Formula, Space group, System, Functional, Remark, Result
melt-quenched amorphous B20Al10.4Si8.1O61.6, -, -, ML-r2SCAN+rVV10, a learned potential made the glass, Young's modulus 50.6 GPa
intermetallic Ti2RhAl3, P63/mmc, -, ML-DFT-r2SCAN, -, bulk modulus 144 GPa
lanthanum hafnium boride (LaHfB4), P6/mmm, -, ML-DFT-r2SCAN, -, plasma frequency 4.99 eV
ScRh3/cadmium sulfide (0001) interface, -, -, ML-r2SCAN with HSE06 band edges, this method failed a lab check, electron barrier -0.23 eV
ZrTa5C5, C2/m, (11-1) surface, ML-RPBE, -, adsorption energy of H by RPBE -0.46 eV
amorphous Si59La19Mn12Ge10 oxide, -, -, ML-r2SCAN+rVV10, a learned potential made the glass, formation energy -2.92 eV/atom
melt-quenched amorphous Si27.8K4.3Ga4O63.8, -, -, ML-DFT-r2SCAN, a learned potential made the glass, static dielectric constant 4.93
C18H18N2Te2, Cc, -, ML-r2SCAN+rVV10, -, electron effective mass 3.7 electron masses
BaLaMoTcO6, Pc, "(010) surface, from the bulk band edges", ML-r2SCAN+U, -, ionization energy 4.16 eV
"melt-quenched amorphous TaN (atomic ratio Ta:N = 69:31, density 2.550 g/cm³)", -, -, ML-DFT-r2SCAN, a learned potential made the glass, static dielectric constant 17.7
manganese titanate (01-12) (R-3)/copper(I) sulfide (100) (P43212), -, -, ML-r2SCAN+rVV10 with HSE06 band edges, -, valence offset (film less substrate) -1.00 eV
Ba2ZnGeS4, I-42m, "V(Ba) center, optimal growth conditions for forming the defect", ML-r2SCAN with HSE06 band edges, further charges may be stable, formation energy with Fermi level in mid gap 0.27 eV
niobium nitride (Nb3N5), Cmcm, -, ML-DFT-r2SCAN, -, mean lattice thermal conductivity with one isotope of each element at 300 K by the Boltzmann equation in r2SCAN 13.1 W/(m K)
"film of crystalline WZrN2 on a-HfO2, interfacial oxygen 7 nm⁻²", -, -, ML-DFT-r2SCAN, a learned potential made the glass; this method failed a lab check, effective work function 4.56 eV
holmium silver telluride (HoAgTe2), P-421m, "(112) surface, from the bulk band edges", ML-r2SCAN+rVV10, 4f levels left out, ionization energy 5.13 eV
molybdenum silicide (Mo3Si5), P4/mmm, -, ML-DFT-r2SCAN, -, mean linear thermal expansion at 300 K 7.3 ppm/K
europium calcium hydride (Eu4Ca3H14), P-62m, -, ML-DFT-HSE06, -, electronic permittivity 4.63
sodium lithium tin oxide (Na2Li6SnO6), Cm, (20-1) surface, ML-DFT-r2SCAN, -, ionization energy 4.27 eV
Sm2SF4, C2/c, "V(F)^0 center, F-rich growth conditions", ML-DFT-r2SCAN, -, formation energy 6.67 eV
ordered MgBr0.5Cl1.5, R-3m, S(Cl) center, ML-r2SCAN+rVV10 with HSE06 band edges, further charges may be stable, transition level above valence band (+1/0) 1.26 eV
gadolinium silver indium oxide (GdAg2InO4), P-3m1, -, ML-DD-r2SCANH with spin-orbit coupling, -, estimated band gap 2.66 eV
RbLiSnBiP2, P-1, -, ML-r2SCAN+rVV10, -, estimated band gap 0.56 eV
Ta2Pt3S8, Pbam, "neutral S vacancy, S-rich", ML-r2SCAN+rVV10, -, formation energy 2.44 eV
YPt2/aluminum nitride (0001) interface, -, -, ML-DFT-r2SCAN, -, interface energy 1.56 J/m²